Estimates for ideal, clean interfaces

| compound | functional | interface separation energy [J/m2] |
|---|---|---|
| Pm-3m RuAl(110) on P63/mmc MnBi(10-10) | ML-r2SCAN+rVV10 | 2.44 |